A fitted model's guesses for real and hypothetical materials (not first-principles results)

crystal; method; remark; result
Zn0.125Cd0.875Se/Al0.875Ga0.125As on GaAs0.1875Sb0.8125(110); ML-HSE06+SOC; this method failed a lab check; conduction band offset Ec(Al0.875Ga0.125As) − Ec(Zn0.125Cd0.875Se) 0.67 eV
junction between Ge and Al0.25In0.75P grown on Si0.4375Ge0.5625(001); ML-HSE06+SOC; this method failed a lab check; conduction band offset Ec(In0.75Al0.25P) − Ec(Ge) 0.10 eV
Zn0.125Cd0.875S0.125Se0.875/In0.125Ga0.875Sb on GaSb(001); ML-HSE06+SOC; this method failed a lab check; conduction band offset Ec(In0.125Ga0.875Sb) − Ec(Zn0.125Cd0.875S0.125Se0.875) 0.50 eV
junction between GaP0.125As0.875 and ZnTe0.3125S0.6875 grown on GaAs(001); ML-HSE06+SOC; this method failed a lab check; conduction band offset Ec(ZnS0.6875Te0.3125) − Ec(GaAs0.875P0.125) 0.13 eV
junction between Ga0.625Al0.375As and In0.75Al0.25As0.4375P0.5625 grown on InP(001); ML-HSE06+SOC; this method failed a lab check; conduction band offset Ec(In0.75Al0.25As0.4375P0.5625) − Ec(Al0.375Ga0.625As) -0.13 eV
junction between In0.1875Al0.0625Ga0.75N and Zn0.625Mg0.375O grown on AlN(0001); ML-HSE06+SOC; this method failed a lab check; conduction band offset Ec(Mg0.375Zn0.625O) − Ec(In0.1875Al0.0625Ga0.75N) 0.63 eV
ZnSe/In0.875Ga0.125P on In0.375Ga0.625As(001); ML-HSE06+SOC; this method failed a lab check; conduction band offset Ec(In0.875Ga0.125P) − Ec(ZnSe) -0.28 eV
junction between In0.1875Ga0.8125As0.6875Sb0.3125 and Al0.625Ga0.375As0.4375Sb0.5625 grown on AlAs0.375Sb0.625(001); ML-HSE06+SOC; this method failed a lab check; conduction band offset Ec(Al0.625Ga0.375As0.4375Sb0.5625) − Ec(In0.1875Ga0.8125As0.6875Sb0.3125) 0.85 eV